Compound	Method	Remark	E_c − E_F at the interface [eV]
LaIr5 in contact with AlN(10-10)	ML-r2SCAN with HSE06 band edges	this method failed a lab check	3.06